Estimates from a network trained on simulations for known or invented materials.

ML-DFT (r2SCAN) run on Cd4Cu3Si3O12Se (P-43n) finished: predicted band gap = 1.16 eV
ML-r2SCAN+rVV10 with HSE06 band edges run on LaOBr(001)/Rh(001) interface finished: electron barrier = 1.69 eV